Surrogate-model predictions

Q: What does estimated r2SCAN+rVV10 give for a film of tetragonal Pr2O2Te(101) on rhombohedral Sr2NI(11-20)?
A: The work of separation is 1.04 J/m².